Estimates for ideal, clean interfaces

compound	theory	remark	result
NiAs-type RhTe(101̄1)/cubic AlAs(110)	ML-r²SCAN+rVV10	this method failed a lab check: work of separation	work of separation per unit area 1.23 J m⁻²
rhombohedral LaCuO₃(112̄0)/C15 YPt₂(110)	ML-r²SCAN+rVV10	-	work of separation per unit area 3.61 J m⁻²
Fd-3m NdMg2(111) on Fm-3m PbS(110)	ML-r²SCAN+rVV10	this method failed a lab check: work of separation	work of separation per unit area 1.87 J m⁻²
tetragonal ZrAl₃(001)/bcc Mo(110)	ML-r²SCAN+rVV10	-	work of separation per unit area 4.28 J m⁻²
P-6m2 MoC(10-10) on Fm-3m Pt(100)	ML-r²SCAN+rVV10	-	work of separation per unit area 5.64 J m⁻²
bcc Nb(100)/monoclinic MoO₂(101̄)	ML-r²SCAN+rVV10	-	work of separation per unit area 3.21 J m⁻²
hexagonal Cd(101̄0)/CrB-type TaB(111)	ML-r²SCAN+rVV10	-	work of separation per unit area 2.32 J m⁻²
cubic LaS(100)/hexagonal NbN(101̄0)	ML-r²SCAN+rVV10	-	work of separation per unit area 2.2 J m⁻²
monoclinic ZrSe₃(001)/orthorhombic NdGaO₃(110)	ML-r²SCAN+rVV10	-	work of separation per unit area 0.44 J m⁻²
cubic ScB₁₂(110)/MAX-phase Ti₂GaN(0001)	ML-r²SCAN+rVV10	-	work of separation per unit area 5.77 J m⁻²
cubic Pd₃Sn(110)/rhombohedral AlF₃(101̄4)	ML-r²SCAN+rVV10	this method failed a lab check: work of separation	work of separation per unit area 0.55 J m⁻²
Fm-3m TaN(100) on I4/mmm Gd2BiO2(101)	ML-r²SCAN+rVV10	-	work of separation per unit area 1.52 J m⁻²
monoclinic Nb₂Se₃(101̄)/cubic Mo₃Ge(110)	ML-r²SCAN+rVV10	-	work of separation per unit area 2.32 J m⁻²
hexagonal PdTe(0001)/SnSe(100) [Pnma]	ML-r²SCAN+rVV10	this method failed a lab check: work of separation	work of separation per unit area 0.99 J m⁻²
R-3m LiPb(10-11) on I41/amd ThCl4(101)	ML-r²SCAN+rVV10	this method failed a lab check: work of separation	work of separation per unit area 0.58 J m⁻²
rhombohedral Bi(0001)/hexagonal SrIn₂P₂(0001)	ML-r²SCAN+rVV10	this method failed a lab check: work of separation	work of separation per unit area 1.18 J m⁻²
rock-salt ErAs(100)/tetragonal Zr₂Ni(211)	ML-r²SCAN+rVV10	-	work of separation per unit area 2.34 J m⁻²
P4/mcc TaTe4(100) on Fm-3m LaS(100)	ML-r²SCAN+rVV10	-	work of separation per unit area 1.17 J m⁻²
L12 NbRh₃(111)/hexagonal YGa₂(0001)	ML-r²SCAN+rVV10	-	work of separation per unit area 3.56 J m⁻²
cubic AlAs(111)B/trigonal Ge₂As₂Te₅(0001)	ML-r²SCAN+rVV10	-	work of separation per unit area 0.65 J m⁻²
orthorhombic BaTiO₃(010)/triclinic Nb₂Se₉(010)	ML-r²SCAN+rVV10	-	work of separation per unit area 0.67 J m⁻²
C15 HfMo₂(111)/orthorhombic CoB(001)	ML-r²SCAN+rVV10	-	work of separation per unit area 5.74 J m⁻²
P-6m2 WN(0001) on P63/mmc MnTe(10-12)	ML-r²SCAN+rVV10	this method failed a lab check: work of separation	work of separation per unit area 2.3 J m⁻²
hexagonal Sr(101̄0)/hexagonal WS₂(0001)	ML-r²SCAN+rVV10	this method failed a lab check: work of separation	work of separation per unit area 1.02 J m⁻²
orthorhombic Ru₄Si₃(001)/cubic YB₁₂(100)	ML-r²SCAN+rVV10	-	work of separation per unit area 3.85 J m⁻²
Pd(001)–Zr-terminated Zr₂SnC(0001) (211 MAX structure) interface	ML-r²SCAN+rVV10	this method has passed no lab check, and failed one on pairs that react	interface separation energy 5.39 J m⁻²
orthorhombic Ir₂Si(001)/orthorhombic BaTiO₃(100)	ML-r²SCAN+rVV10	this method failed a lab check: work of separation	work of separation per unit area 1.58 J m⁻²
Im-3m V(110) on I4/mmm Ba2PbO4(001)	ML-r²SCAN+rVV10	this method failed a lab check: work of separation	work of separation per unit area 3.22 J m⁻²
tetragonal TaO₂(100)/orthorhombic V₆Si₅(010)	ML-r²SCAN+rVV10	-	work of separation per unit area 2.23 J m⁻²
hexagonal Ti(101̄1)/hexagonal WC(101̄0)	ML-r²SCAN+rVV10	-	work of separation per unit area 5.98 J m⁻²
P63/mmc Ti3Al(10-10) on I-42d AgAlTe2(110)	ML-r²SCAN+rVV10	this method failed a lab check: work of separation	work of separation per unit area 2.01 J m⁻²
Sb(0001)–Na₂O(111) (antifluorite structure) interface	ML-r²SCAN+rVV10	this method failed a lab check: a work of adhesion's change between two substrates	interface separation energy 0.34 J m⁻²